Estimates, from a fitted model

# ML-estimated E_g [eV]; ML-estimated bulk modulus [GPa]
Li2Ga2GeO6, 5.19, 90
C4In4Si, 1.37, 100
Cs2TeSe2, 1.36, 16
Al2Se2.7Te0.3, 3.01, 32
BrC4CsK4N2O3, 4.26, 17
Al2Te6Zn3, 2.44, 38
O6SmSr2Ta, 4.44, 140
Na0.05K0.95AsCs2, 0.80, 15
O0.98P0.02, 3.23, 7.1
Ba0.9Sr2.1MgRu2O9, 1.17, 120
Eu5I6Se2, 2.62, 26
Mn0.8Zn0.2GeN2 (Pna21), 2.64, 160
Cs2Na0.96Rb0.04YF6 (Fm-3m, cubic), 9.92, 34
S4SbSm, 1.84, 47
Se0.96S0.04, 1.92, 15
Na2F0.12H2.88O, 5.58, 21
F6K2NaPd (Fm-3m, cubic), 2.41, 42
RbZrCuO3, 2.97, 72
Mg0.95Cd0.05Cl2, 7.16, 25
CrP2Se14Tl7V2, 0.98, 25
SnSe0.19S1.81, 1.94, 32
Si0.4Sn0.6Bi12O20, 3.18, 67
Cs2Ge2Hg3Se8, 2.07, 19
AsBePSi, 1.78, 100
K6Ta2.64Nb1.36S25, 1.98, 19
InO3Tm, 3.75, 170
SmScO1.5S1.5, 3.03, 110
Rb4Tl0.3Ge3B5.7O17, 4.57, 59
Cr0.36Mn0.64S, 1.39, 63
Rb2Se9Si3Sn, 2.14, 20
BaNb2O11V2, 2.09, 63
TbAg3Se0.2S2.8, 1.69, 63